Q: What does ML-r2SCAN+rVV10 give for TlZrSe2 [P-3m1]?
A: The CIE L* is 62.4.

Task: estimate the ML-r²SCAN result for BaNiAu₄ [Cmcm].
Answer: CIE L* 78.9